Q: What does ML-r2SCAN+rVV10 give for a monoclinic Hf2Te(001)/D0a Cu3Al(001) stack (remark: this method failed a lab check)?
A: The work of interfacial separation is 1.58 J/m^2.

Task: estimate the ML-DFT-r2SCAN result for Ti4AuIn (100) [#65].
Answer: E_vac − EF 4.08 eV

Task: estimate the ML-DFT-r2SCAN result for BaYbO2Br [#63].
Answer: effective mass of holes 5.4 m_e

Q: What does ML-DFT-r2SCAN give for MgW4Ir5 (112) [#123]?
A: The E_vac − EF is 4.61 eV.

Q: What does ML-DFT-r2SCAN give for amorphous 67.5WO3-32.5K2O (mol%) (remark: a learned potential made the glass)?
A: The low-frequency dielectric constant is 8.4.

Q: What does ML-DFT-r2SCAN give for Mn6Ga5In [#65]?
A: The ωp is 3.58 eV.

Q: What does ML-DFT-r2SCAN give for NaZn4P3 [R-3m]?
A: The effective mass of holes is 0.59 m_e.

Task: estimate the ML-DFT-HSE06 result for amorphous As52Ga6Se19Te23 (remark: a learned potential made the glass).
Answer: estimated energy gap excluding band tails 1.61 eV